rutile-type MgF2(110) covered by Au(111); ML-r²SCAN+rVV10 with HSE06 band edges; Schottky barrier height for electrons: 3.5 eV
Sn(100) on ZrO2(100) (polar orthorhombic hafnia structure); ML-r²SCAN+rVV10 with HSE06 band edges; Schottky barrier height for electrons: 1.3 eV
thortveitite-type Sc2Si2O7(110) covered by Ti(0001); ML-r²SCAN+rVV10 with HSE06 band edges; Schottky barrier height for electrons: 1.4 eV
orthorhombic perovskite-type LaScO3(001) covered by Zr(0001); ML-r²SCAN+rVV10 with HSE06 band edges; Schottky barrier height for electrons: 1.3 eV
rock salt-type LiF(001) covered by La(111); ML-r²SCAN+rVV10 with HSE06 band edges; Schottky barrier height for electrons: 4.6 eV
Ir(111) on YAlO3(100) (orthorhombic perovskite structure); ML-r²SCAN+rVV10 with HSE06 band edges; Schottky barrier height for electrons: 3.8 eV
NiAl(110) on ZrSiO4(101) (zircon structure); ML-r²SCAN+rVV10 with HSE06 band edges; Schottky barrier height for electrons: 2.5 eV
SiO2(001) (α-cristobalite type) covered by Hf(0001); ML-r²SCAN+rVV10 with HSE06 band edges; Schottky barrier height for electrons: 2.7 eV
Pd(001) on Al2O3(11−20) (corundum structure); ML-r²SCAN+rVV10 with HSE06 band edges; Schottky barrier height for electrons: 3.8 eV
antifluorite-type Na2O(110) covered by Re(0001); ML-r²SCAN+rVV10 with HSE06 band edges; Schottky barrier height for electrons: 0.4 eV
fluorite-type ThO2(110) covered by CuAu(101); ML-r²SCAN+rVV10 with HSE06 band edges; Schottky barrier height for electrons: 3.6 eV
orthorhombic perovskite-type LaScO3(100) covered by Au(001); ML-r²SCAN+rVV10 with HSE06 band edges; Schottky barrier height for electrons: 3.1 eV
Si3N4(10−10) (β-silicon nitride type) covered by CuZn(110); ML-r²SCAN+rVV10 with HSE06 band edges; Schottky barrier height for electrons: 3.6 eV
K2NiF4-type Sr2TiO4(001) covered by Ta(110); ML-r²SCAN+rVV10 with HSE06 band edges; Schottky barrier height for electrons: -0.3 eV
delafossite-type CuAlO2(01−12) covered by Mo(110); ML-r²SCAN+rVV10 with HSE06 band edges; Schottky barrier height for electrons: 1.8 eV
rock salt-type LiCl(001) covered by Ir(111); ML-r²SCAN+rVV10 with HSE06 band edges; Schottky barrier height for electrons: 4.6 eV
rock salt-type NaF(001) covered by Pd(001); ML-r²SCAN+rVV10 with HSE06 band edges; Schottky barrier height for electrons: 4.5 eV
HfO2(−111) (baddeleyite type) covered by Tl(0001); ML-r²SCAN+rVV10 with HSE06 band edges; Schottky barrier height for electrons: 1.4 eV
La(001) on ZrO2(210) (polar orthorhombic hafnia structure); ML-r²SCAN+rVV10 with HSE06 band edges; Schottky barrier height for electrons: 0.9 eV
rutile-type SnO2(100) covered by Ag(001); ML-r²SCAN+rVV10 with HSE06 band edges; Schottky barrier height for electrons: -0.6 eV
SrO-terminated cubic perovskite-type SrTiO3(001) covered by TiN(001); ML-r²SCAN+rVV10 with HSE06 band edges; Schottky barrier height for electrons: 0.1 eV
La-terminated X1 oxyorthosilicate-type La2SiO5(010) covered by Cu3Au(111); ML-r²SCAN+rVV10 with HSE06 band edges; Schottky barrier height for electrons: 2.7 eV
SiC(11−20) (4H type) covered by CuAu(101); ML-r²SCAN+rVV10 with HSE06 band edges; Schottky barrier height for electrons: 1.7 eV
Co(0001) on Sn-ended CaSnO3(010) (orthorhombic perovskite structure); ML-r²SCAN+rVV10 with HSE06 band edges; Schottky barrier height for electrons: 1.4 eV
antifluorite-type Li2O(111) covered by Cu(001); ML-r²SCAN+rVV10 with HSE06 band edges; Schottky barrier height for electrons: 4.6 eV
rhombohedral perovskite-type LaAlO3(10−14) covered by CoAl(110); ML-r²SCAN+rVV10 with HSE06 band edges; Schottky barrier height for electrons: 1.5 eV
BaO-terminated cubic perovskite-type BaZrO3(001) covered by Nb(110); ML-r²SCAN+rVV10 with HSE06 band edges; Schottky barrier height for electrons: 0.6 eV
bixbyite-type Sc2O3(110) covered by Ir(001); ML-r²SCAN+rVV10 with HSE06 band edges; Schottky barrier height for electrons: 2.7 eV
Pt(001) on PbF2(110) (fluorite structure); ML-r²SCAN+rVV10 with HSE06 band edges; Schottky barrier height for electrons: 3.2 eV
A-type sesquioxide-type La2O3(0001) covered by Cu(111); ML-r²SCAN+rVV10 with HSE06 band edges; Schottky barrier height for electrons: 2.3 eV
zircon-type HfSiO4(100) covered by Ga(010); ML-r²SCAN+rVV10 with HSE06 band edges; Schottky barrier height for electrons: 2.5 eV
rock salt-type NaF(110) covered by Ta(110); ML-r²SCAN+rVV10 with HSE06 band edges; Schottky barrier height for electrons: 1.9 eV